Surrogate-model predictions

compound, theory, remark, work per unit area to separate the interface into two free surfaces [J/m2]
hexagonal GaN(10-10)/orthorhombic Rh₂O₃(100) interface, ML-r2SCAN+rVV10, -, 2.23
P63/mmc SrIn2P2(0001) on P-3m1 La2O3(01-11), ML-r2SCAN+rVV10, -, 1.34
cubic Rb₂Te(111)/cubic BaZrO₃(110) interface, ML-r2SCAN+rVV10, -, 0.29
tetragonal Sr₂Nb₅O₉(001)/tetragonal AgLaOS(001) interface, ML-r2SCAN+rVV10, this method failed a lab check: work of separation, 1.47